Estimates from a network trained on simulations for real and hypothetical materials (not simulated directly):

Calculations on La0.5Bi0.5ScO3/KTaO3 on SrSnO3(001) with an ML model of a dielectric-dependent hybrid + spin-orbit coupling (remark: this method failed a lab check) yield a CBO (second layer − the first layer) of -0.96 eV.